These calculated values have been blurred a little, so none is exact.

Method: approximate DFT (r2SCAN); property: acceptor level (0/-) above Ev; structure: the point defect C_N in wurtzite GaN; value: 0.34 eV.
The transition level (4+/2+) above Ev that approximate DFT (r2SCAN) assigns to the (V_O–V_O) defect complex in rutile GeO2 (remark: v_O–v_O(+4) may not be converged) is about 0.63 eV.
The transition level (+/-) above Ev obtained with approximate hybrid DFT (HSE06) for S on N's site in BN (F-43m) (remark: at or just beyond a band edge in HSE06) is 5.54 eV.
For the point defect V_N in cubic BN (remark: v_N(-3) can rearrange into a lower defect; v_N(-3) has rearranged away from the named sites; v_N can rearrange into a lower defect; at or just beyond a band edge in HSE06), the approximate hybrid DFT (HSE06) transition level (-/3-) above Ev is 5.92 eV.
Going by approximate hybrid DFT (HSE06), the donor level (+/0) above Ev for the (V_Si–H_i) defect complex in zircon-type ZrSiO4 (remark: the host may rearrange around v_Si–H_i(+1); the host may rearrange around v_Si–H_i(0)) should be about 2.18 eV.
The approximate DFT (r2SCAN) value of the donor level (+/0) above Ev for Al on Hf's site in HfZrO4 (Pc, an ordered alloy) (remark: the host may rearrange around Al_Hf(+1)) is -0.3 eV.
For the (Ge_Ga–S_N) defect complex in wurtzite GaN (#186) (remark: at or just beyond a band edge in HSE06), the approximate hybrid DFT (HSE06) transition level (2+/0) above Ev is 3.23 eV.
For the (Mg_Hf–N_O) defect complex in o-HfO2 (#29), the approximate hybrid DFT (HSE06) triple donor level (3+/2+) above Ev is about 1.31 eV.
Property: transition level (3-/4-) above Ev; system: the (C_Ge–V_Ge) defect complex in diamond-cubic Ge (remark: at or just beyond a band edge in HSE06); approximate hybrid DFT (HSE06) value: about 1.06 eV.
At the approximate DFT (r2SCAN) level, the double donor level (2+/+) above Ev for the (N_O–Zr_Si) defect complex in quartz (SiO2) (#154) is 0.71 eV.
At the approximate DFT (r2SCAN) level, the double donor level (2+/+) above Ev for the point defect Mo_Ga in β-Ga2O3 (#12) is about 1.79 eV.
The approximate hybrid DFT (HSE06) transition level (5+/4+) above Ev for N on O's site next to Si on Al's site in rhombohedral LaAlO3 (R-3c) (remark: N_O–Si_Al(+5) may not be converged) is 0.07 eV.
The approximate PBE0 functional places the double donor level (2+/+) above Ev for the (C_O–Ca_Al) defect complex in α-Al2O3 (#167) (remark: the host may rearrange around C_O–Ca_Al(+2)) at 2.62 eV.
Within approximate PBE0, the triple donor level (3+/2+) above Ev for the (F_O–V_O) defect complex in monoclinic HfO2 (#14) comes to 4.37 eV.
For the (N_O–V_Y) defect complex in C-type Y2O3, the transition level (0/3-) above Ev at the approximate DFT (r2SCAN) level of theory is 2.2 eV.
Checked the approximate hybrid DFT (HSE06) acceptor level (0/-) above Ev for the (C_O–Y_Hf) defect complex in HfO2 (#29) and got 3.2 eV.
The short answer is that the approximate hybrid DFT (HSE06) donor level (+/0) above Ev for the (La_Zr–Ta_Hf) defect complex in ordered Hf0.5Zr0.5O2 (#7, an ordered alloy) is 0.70 eV.
